Machine-learning estimates, not calculations

We ran surrogate r2SCAN+rVV10 on HoTe(100) (Fm-3m)/MgF$_2$(100) (P4$_2$/mnm) (remark: this method failed a lab check: work of separation) and found that its work per unit area to separate the interface into two free surfaces is 0.59 J m-2.
We ran surrogate r2SCAN+rVV10 on HfGe$_2$(001) (Cmcm)/Pd$_2$Si(10-10) (P-62m) and found that its work per unit area to separate the interface into two free surfaces is 2.73 J m-2.
When TiAl(001) (P4/mmm)/BaNb$_4$O$_6$(001) (P4/mmm) is calculated with surrogate r2SCAN+rVV10, the work per unit area to separate the interface into two free surfaces is 2.83 J m-2.
When HfRu(110) (Pm-3m)/CuGaSe$_2$(110) (I-42d) is calculated with surrogate r2SCAN+rVV10 (remark: this method failed a lab check: work of separation), the work per unit area to separate the interface into two free surfaces is 2.28 J m-2.
We ran surrogate r2SCAN+rVV10 on KLaTe$_2$(10-11) (R-3m)/InPS$_4$(100) (I-4) and found that its work per unit area to separate the interface into two free surfaces is 0.2 J m-2.
We ran surrogate r2SCAN+rVV10 on LuIr$_2$(100) (Fd-3m)/SrN$_2$O$_6$(100) (Pa-3) (remark: this method failed a lab check: work of separation) and found that its work per unit area to separate the interface into two free surfaces is 2.24 J m-2.
When ZrN(100) (Fm-3m)/NbAs(001) (I4$_1$md) is calculated with surrogate r2SCAN+rVV10, the work per unit area to separate the interface into two free surfaces is 2.7 J m-2.
When Ba$_3$SiO$_5$(001) (I4/mcm)/CsCuO(100) (Cmcm) is calculated with surrogate r2SCAN+rVV10, the work per unit area to separate the interface into two free surfaces is 0.64 J m-2.
When SnF$_4$(001) (I4/mmm)/NaI(100) (Fm-3m) is calculated with surrogate r2SCAN+rVV10, the work per unit area to separate the interface into two free surfaces is 0.19 J m-2.
We ran surrogate r2SCAN+rVV10 on Cs(100) (Im-3m)/Au(100) (Fm-3m) and found that its work per unit area to separate the interface into two free surfaces is 1.32 J m-2.
We ran surrogate r2SCAN+rVV10 on Ta(110) (Im-3m)/HfSiO$_4$(101) (I4$_1$/amd) (remark: this method failed a lab check: work of separation) and found that its work per unit area to separate the interface into two free surfaces is 2.04 J m-2.
We ran surrogate r2SCAN+rVV10 on the TiC(110) (rock salt type)/Ca(001) interface (remark: this method has passed no lab check, and failed one on pairs that react) and found that its reversible work per unit area to separate the interface into two free surfaces is 2.75 J m-2.
When ScPt$_3$(111) (Pm-3m)/Li(111) (Im-3m) is calculated with surrogate r2SCAN+rVV10, the work per unit area to separate the interface into two free surfaces is 2.61 J m-2.
We ran surrogate r2SCAN+rVV10 on Fm-3m Co2FeAl(100) on Pm-3m YMg(110) and found that its work per unit area to separate the interface into two free surfaces is 3.39 J m-2.
We ran surrogate r2SCAN+rVV10 on YZn(100) (Pm-3m)/HfZrO$_4$(001) (P2$_1$) [ferroelectric hafnia (100)] (remark: this method failed a lab check: work of separation) and found that its work per unit area to separate the interface into two free surfaces is 3.04 J m-2.
We ran surrogate r2SCAN+rVV10 on NdCd(110) (Pm-3m)/Th$_3$Sb$_4$(110) (I-43d) (remark: this method failed a lab check: work of separation) and found that its work per unit area to separate the interface into two free surfaces is 1.6 J m-2.
When Sc$_3$InN(100) (Pm-3m)/MnPS$_3$(001) (C2/m) is calculated with surrogate r2SCAN+rVV10 (remark: this method failed a lab check: work of separation), the work per unit area to separate the interface into two free surfaces is 2.17 J m-2.
We ran surrogate r2SCAN+rVV10 on the MoB$_2$(10−14) (rhombohedral MoB$_2$ type)/Zr(0001) interface (remark: this method has passed no lab check, and failed one on pairs that react) and found that its reversible work per unit area to separate the interface into two free surfaces is 4.7 J m-2.
We ran surrogate r2SCAN+rVV10 on P-6m2 MoP(10-11) on P63/mmc MnTe(10-12) (remark: this method failed a lab check: work of separation) and found that its work per unit area to separate the interface into two free surfaces is 1.85 J m-2.
We ran surrogate r2SCAN+rVV10 on Pm-3m NbRh3(110) on Fd-3m HfW2(100) and found that its work per unit area to separate the interface into two free surfaces is 5.75 J m-2.
We ran surrogate r2SCAN+rVV10 on Cmc21 K2S3(010) on I41/a SrMoO4(112) and found that its work per unit area to separate the interface into two free surfaces is 0.93 J m-2.
We ran surrogate r2SCAN+rVV10 on Pd(110) (Fm-3m)/CoSn(10-10) (P6/mmm) and found that its work per unit area to separate the interface into two free surfaces is 3.82 J m-2.
When P-3m1 Ba5Nb4O15(0001) on R-3 CaPtF6(01-12) is calculated with surrogate r2SCAN+rVV10, the work per unit area to separate the interface into two free surfaces is 0.55 J m-2.
When LiZnN(110) (F-43m)/ThCu$_2$P$_2$(0001) (P-3m1) is calculated with surrogate r2SCAN+rVV10, the work per unit area to separate the interface into two free surfaces is 1.32 J m-2.
We ran surrogate r2SCAN+rVV10 on V$_3$Si(111) (Pm-3n)/In(101) (I4/mmm) and found that its work per unit area to separate the interface into two free surfaces is 2.81 J m-2.
When Nb$_3$Au(111) (Pm-3n)/Ru$_7$B$_3$(0001) (P6$_3$mc) is calculated with surrogate r2SCAN+rVV10, the work per unit area to separate the interface into two free surfaces is 5.62 J m-2.
When Pb$_2$ZrTiO$_6$(100) (I4mm) [perovskite (110)]/ZnSe(110) (F-43m) is calculated with surrogate r2SCAN+rVV10, the work per unit area to separate the interface into two free surfaces is 0.81 J m-2.
We ran surrogate r2SCAN+rVV10 on Ac$_2$O$_3$(0001) (P-3m1)/MgV$_2$O$_6$(10-1) (C2/m) and found that its work per unit area to separate the interface into two free surfaces is 1.52 J m-2.
We ran surrogate r2SCAN+rVV10 on Y$_3$Ge$_4$(001) (Cmcm)/Na$_2$Te(110) (Fm-3m) (remark: this method failed a lab check: work of separation) and found that its work per unit area to separate the interface into two free surfaces is 0.87 J m-2.
When Fm-3m BaF2(111) on P-421m BaSe3(100) is calculated with surrogate r2SCAN+rVV10, the work per unit area to separate the interface into two free surfaces is 0.48 J m-2.
We ran surrogate r2SCAN+rVV10 on CaO(100) (Fm-3m)/Al$_5$C$_3$N(0001) (P6$_3$/mmc) and found that its work per unit area to separate the interface into two free surfaces is 0.81 J m-2.
When I4/mcm W5Si3(101) on P4/mmm FePd(101) is calculated with surrogate r2SCAN+rVV10, the work per unit area to separate the interface into two free surfaces is 3.91 J m-2.